Predictions of a model fitted to DFT for possibly hypothetical materials (not calculations)

According to ML-DFT (r2SCAN), CsPu(SO4)2 (space group P-1) has a V/N of 15.9 A^3/atom.
At the ML-DFT (r2SCAN) level, lanthanum copper aluminum silicide (LaCu2AlSi) (space group P4/nmm) shows a lowest plasmon energy of 14.3 eV.